Estimated by a model fitted to DFT

* InP [F-43m], Cd migration by the vacancy mechanism, zinc-blende, on In's site, paired with a vacancy of In, charge -4: estimated DFT-r2SCAN migration barrier 1.79 eV
* rocksalt MgO [Fm-3m], V(Mg)-mediated Ti(Mg) diffusion, charge state -2: ML-DFT-r2SCAN migration barrier 2.5 eV
* hcp Ti [P6_3/mmc], V(Ti)-mediated La(Ti) diffusion: ML-DFT-r2SCAN migration barrier 1.03 eV
* Al, diffusion of Al-site Bi via Al vacancies: estimated DFT-r2SCAN migration barrier 1.02 eV
* WS2 [P63/mmc], Mo migration by the interstitial mechanism, bulk 2H, charge +1: ML-DFT-r2SCAN migration barrier 1.29 eV
* AlN [P63mc], Hf migration by the vacancy mechanism, wurtzite, on Al's site, paired with a vacancy of Al, charge -2: ML-estimated DFT-r2SCAN migration barrier 2.81 eV
* zincblende SZn [F-43m], Ge(i) migration, charge state 0: estimated DFT-r2SCAN migration barrier 0.75 eV
* zincblende GaSb [F-43m], Ti(i) migration, charge state +2: surrogate DFT-HSE06 migration barrier 1.32 eV
* zincblende AsB [F-43m], Zr(i) migration, charge state 0: ML-DFT-r2SCAN migration barrier 2.57 eV
* ZrO2 [P21/c], Co migration by the interstitial mechanism, monoclinic, charge +1: estimated DFT-r2SCAN migration barrier 2.65 eV
* 3C-CSi [F-43m], As(i) migration, charge state -1: estimated DFT-r2SCAN migration barrier 1.77 eV
* orthorhombic N2OSi2 [Cmc2_1], Al(i) migration, charge state 0: ML-estimated DFT-r2SCAN migration barrier 1.04 eV
* Y3Al5O12 [Ia-3d], C migration by the vacancy mechanism, garnet, on O's site, paired with a vacancy of O, charge -2: ML-predicted DFT-r2SCAN migration barrier 3.42 eV
* α-quartz O2Si [P3_221], Ga(i) migration, charge state +1: estimated DFT-HSE06 migration barrier 0.35 eV
* ordered ferroelectric HfO4Zr [Pc], Fe(i) migration, charge state 0: ML-predicted DFT-r2SCAN migration barrier 1.54 eV
* diamond-cubic Ge [Fd-3m], V(Ge)-mediated Se(Ge) diffusion, charge state +2: estimated DFT-r2SCAN migration barrier 1.37 eV
* β-Ga2O3 [C2/m], V(Ga)-mediated La(Ga) diffusion, charge state -3: ML-DFT-r2SCAN migration barrier 2.34 eV
* ordered zincblende GeSi [F-43m], Co(i) migration, charge state 0: estimated DFT-r2SCAN migration barrier 0.4 eV
* rocksalt NTi [Fm-3m], V(N)-mediated In(N) diffusion: ML-predicted DFT-r2SCAN migration barrier 3.82 eV
* CdTe [F-43m], Co migration by the interstitial mechanism, zinc-blende, charge +1: surrogate DFT-r2SCAN migration barrier 0.48 eV
* anatase O2Ti [I4_1/amd], V(O)-mediated Si(O) diffusion, charge state 0: surrogate DFT-r2SCAN migration barrier 2.31 eV
* ZnSe [F-43m], Co migration by the interstitial mechanism, zinc-blende, charge +2: ML-predicted DFT-r2SCAN migration barrier 0.4 eV
* GaAs [F-43m], Pd migration by the interstitial mechanism, zinc-blende, charge 0: ML-estimated DFT-HSE06 migration barrier 0.37 eV
* wurtzite BeO [P6_3mc], W(i) migration, charge state +6: ML-estimated DFT-HSE06 migration barrier 3.8 eV
* θ-Al2O3 [C2/m], Ru(i) migration, charge state +4: ML-DFT-r2SCAN migration barrier 1.97 eV
* BN [F-43m], Be migration by the vacancy mechanism, zinc-blende, on B's site, paired with a vacancy of B, charge -4: ML-estimated DFT-r2SCAN migration barrier 2.87 eV
* tetragonal OSn [P4/nmm], Si(i) migration, charge state +2: ML-DFT-r2SCAN migration barrier 1.04 eV
* α-quartz GeO2 [P3_121], Pd(i) migration, charge state +1: ML-DFT-HSE06 migration barrier 0.4 eV
* In2O3 [Ia-3], Te migration by the interstitial mechanism, bixbyite, charge +2: ML-predicted DFT-r2SCAN migration barrier 1.36 eV
* zincblende TeZn [F-43m], Pt(i) migration, charge state +2: estimated DFT-r2SCAN migration barrier 0.74 eV
* bixbyite O3Y2 [Ia-3], V(O)-mediated Te(O) diffusion, charge state +2: ML-predicted DFT-HSE06 migration barrier 2.39 eV
* HfO2 [P21/c], Pd migration by the interstitial mechanism, monoclinic, charge +1: estimated DFT-r2SCAN migration barrier 2.84 eV